| Formula | Space group | Case | Method | Remark | Result |
|---|---|---|---|---|---|
| amorphous Al97Ti3 oxide | - | - | ML-r2SCAN+rVV10 | a learned potential made the glass | density 3.20 g/cm3 |
| Y8Te3Se3S | R-3m | (11-20) surface | ML-r²SCAN | - | work function Φ 2.99 eV |
| melt-quenched amorphous Ba0.45Hf0.4Al0.15Ox | - | - | ML-r2SCAN+rVV10 | a learned potential made the glass | formation energy -3.44 eV atom⁻¹ |
| monoclinic ZrSe3 | P2_1/m | Sb_{Se} defect | ML-r2SCAN+rVV10 with HSE06 band edges | further charges may be stable | charge-state transition level (0/−) referenced to the VBM 0.71 eV |
| Cd (0001)/single-layer PtS2 junction | - | - | ML-r2SCAN+rVV10 with HSE06 band edges | this method failed a lab check | barrier height ΦBn 0.62 eV |
| HfZrSe6 | Pm | - | ML-r2SCAN+rVV10 and HSE06 | - | electronic contribution to the dielectric constant 8.9 |
| Sn (100)/single-layer WSSe (S side down) junction | - | - | ML-r2SCAN+rVV10 | - | unrelaxed work of separation W_sep 0.39 J/m² |
| Ni (111)/single-layer SnSe junction | - | - | ML-r2SCAN+rVV10 with HSE06 band edges | this method failed a lab check | barrier height ΦBn 0.59 eV |
| ZrSc2Cu | Cmcm | - | ML-r²SCAN | - | enthalpy of formation -0.08 eV atom⁻¹ |
| orthorhombic KNaFeO2 | Ima2 | - | ML-r2SCAN+U | without LO-TO splitting | highest optical phonon frequency at Γ 641 cm⁻¹ |
| monoclinic ScGaAl2O6 | P2_1/m | Cr_{Ga} defect, growth conditions giving the lowest defect formation energy | ML-r2SCAN with HSE06 band edges | further charges may be stable | defect formation energy E^f for a mid-gap Fermi level 0.49 eV |
| β-Al0.75Ga1.25O3/β-AlIn0.5Ga0.5O3 on β-Ga2O3(−201) | - | - | an ML model of a dielectric-dependent hybrid with spin–orbit coupling | this method failed a lab check | valence band offset Ev(β-Al0.75Ga1.25O3) − Ev(β-AlIn0.5Ga0.5O3) -0.35 eV |